Within ML-HSE06+D3, AlAs$_2$CsS$_4$Se (space group #1) is found to have an estimated band gap of 2.7 eV.